Estimates, from a fitted model

Columns: ML-estimated static permittivity; ML-estimated fundamental gap [electron volts]; ML-estimated incompressibility [GPa]; ML-estimated Debye temperature θ_D [kelvin]; ML-estimated formation enthalpy [eV/at.]
Ba2TbNbCe0.0144Dy0.0036O6.04 (No. 87) = 40 3.76 142 407 -3.41
TeCoWO6 = 14 3.10 71 318 -1.62
Br2O3 = 6.0 3.00 16.6 188 -0.04
SrPH5O6 = 7.1 7.01 43.7 392 -1.90
Al0.93Sc0.07N = 11 5.75 196 896 -1.66
SmSbO4 (samarium orthoantimonate) = 14 4.13 157 427 -2.66
ScMoN3 = 23 1.53 134 472 -0.96
Ca0.15Mg0.85O = 11 7.21 149 833 -3.12